# Approximate values from a learned model for possibly hypothetical materials (not calculations)

According to ML-r2SCAN+U+rVV10, TlCaVCl6 [P312, #149] has a spacing of the two lowest conduction bands in the spin channel of the CBM of 1.60 eV. At the ML-r2SCAN level, K4RhOsO6 [Amm2] shows a spacing of the two lowest conduction bands in the spin channel of the CBM of 0.04 eV. According to ML-r2SCAN+U, NaScVF6 [P42nm] has a spacing of the two lowest conduction bands in the spin channel of the CBM of 0.01 eV. At the ML-r2SCAN+U level, Bi2NiSnO6 [P21/c, #14] shows a spacing of the two lowest conduction bands in the spin channel of the CBM of 0.03 eV. According to ML-r2SCAN+U, SrRuO4 [P21/c] has a spacing of the two lowest conduction bands in the spin channel of the CBM of 0.00 eV. At the ML-r2SCAN+rVV10 level, K3As3US8 [R-3m, #166] shows a spacing of the two lowest conduction bands in the spin channel of the CBM of 0.03 eV. According to ML-r2SCAN+rVV10, CuGa2(GeO3)4 [P21/c] has a spacing of the two lowest conduction bands in the spin channel of the CBM of 0.05 eV. According to ML-r2SCAN+rVV10, C14H8Mn2N2O10 [P21/c, #14] has a spacing of the two lowest conduction bands in the spin channel of the CBM of 0.00 eV. At the ML-r2SCAN level, Eu7H12Cl2 [P-6, #174] shows a spacing of the two lowest conduction bands in the spin channel of the CBM of 0.05 eV. According to ML-r2SCAN, SmScSnMoO4F6 [P21/c, #14] has a spacing of the two lowest conduction bands in the spin channel of the CBM of 0.01 eV. According to ML-r2SCAN+rVV10, FrCu2ICl2 [P21/m, #11] has a spacing of the two lowest conduction bands in the spin channel of the CBM of 0.70 eV. At the ML-r2SCAN+U level, Bi2MnF12 [P1] shows a spacing of the two lowest conduction bands in the spin channel of the CBM of 0.27 eV.